# Machine-learning estimates for materials that may not exist (not simulated directly)

Calculations on Ba3SrLa2Sb2O12 (C2) with ML-HSE06 yield an ε_inf of 3.8.
Calculations on La77As23 amorphous alloy (at.%) with ML-r2SCAN with HSE06's shift (remark: a learned potential made the glass; this method failed a lab check) yield an estimated Tauc optical gap of 2.3 eV.
With ML-r2SCAN+rVV10, we obtain for AgMg(110) on top of Nb2C(01−11) (remark: this method failed a lab check) a work of separation W_sep of 2.4 J/m².
Calculations on SiP2O5 (#60) with ML-r²SCAN yield a ΔHf of -2.1 eV per atom.
Calculations on an amorphous Hf0.7Nb0.3O1.84N0.2/GaN gate stack with ML-r2SCAN with hybrid band edges (remark: a learned potential made the glass; this method failed a lab check) yield a barrier height for electrons going from GaN to Hf0.7Nb0.3O1.84N0.2 of 0.9 eV.
With ML-r²SCAN, we obtain for Nd4AcN5 (Immm) (remark: 4f levels left out) an estimated band gap of 0.1 eV.
With ML-r2SCAN+rVV10, we obtain for CaHVO4·2H2O (#9) an electron effective mass m* of 11 m₀.
With ML-r2SCANh, we obtain for Sn2Hg3(PO4)2(MoO3)2 (#14) an estimated band gap of 2.9 eV.
With ML-HSE06 with spin–orbit coupling, we obtain for the junction between SiGe (84.375% Ge) and GaPSb (31.25% Sb) grown on Ge(001) (remark: this method failed a lab check) a barrier height for holes going from Si0.15625Ge0.84375 to GaP0.6875Sb0.3125 of 0.3 eV.
With ML-r²SCAN, we obtain for LiLaO2 (#62) (300 K) an isotopically pure κph of 3 W/(m·K).
With ML-r2SCAN+rVV10, we obtain for a-Si0.95Ca0.05O0.88N0.72 (remark: a learned potential made the glass) a Young's modulus of 144 GPa.
With ML-r2SCAN and r2SCAN+rVV10, we obtain for CdAl2S4 (#82) a static dielectric constant of 8.
With ML-r²SCAN, we obtain for Hf5N2 (#15) a ΔHf of -1.1 eV per atom.
Calculations on ScPd2Ga/H-terminated diamond(001) with ML-r²SCAN yield an interface energy of 1.3 J/m².
With ML-RPBE, we obtain for a (111) slab of YPu2Sb3O11 (#201) a RPBE adsorption energy of Cl of -0.4 eV.
With ML-r²SCAN, we obtain for NaLa2YTa2O8F4 (#13) a ΔHf of -3.6 eV per atom.